Machine-learning estimates, not calculations

- SnSe2(0001) on top of AgScSe2(10-10): surrogate r2SCAN+rVV10 interface separation energy 0.25 J/m2
- Pm-3m FeNi3(110) on Imma SiB3(010): surrogate r2SCAN+rVV10 (remark: this method failed a lab check: work of separation) interface separation energy 3.85 J/m2
- RuO2(100) on top of NbO(100): surrogate r2SCAN+rVV10 interface separation energy 4.65 J/m2
- CuAl(11-2) on top of Cr3Si(110): surrogate r2SCAN+rVV10 interface separation energy 4.77 J/m2
- δ-NbN(100) on top of AgScSe2(10-12): surrogate r2SCAN+rVV10 (remark: this method failed a lab check: work of separation) interface separation energy 1.24 J/m2
- Fm-3m Mg2Sn(110) on Fm-3m Rb2S(110): surrogate r2SCAN+rVV10 interface separation energy 0.56 J/m2
- ScAl3(111) on top of CaSe(100): surrogate r2SCAN+rVV10 (remark: this method failed a lab check: work of separation) interface separation energy 0.63 J/m2
- Fm-3m TaC(100) on I4/mcm W2B(101): surrogate r2SCAN+rVV10 interface separation energy 3.71 J/m2
- ScPd3(110) on top of Tm(10-10): surrogate r2SCAN+rVV10 interface separation energy 4.02 J/m2
- TbZn(100) on top of Mo2C(111): surrogate r2SCAN+rVV10 interface separation energy 3.92 J/m2
- MoN(11-20) on top of Ta3N5(110): surrogate r2SCAN+rVV10 (remark: this method failed a lab check: work of separation) interface separation energy 2.62 J/m2
- YSe(100) on top of ScAlN2(010) [wurtzite (10-10)]: surrogate r2SCAN+rVV10 (remark: this method failed a lab check: work of separation) interface separation energy 1.42 J/m2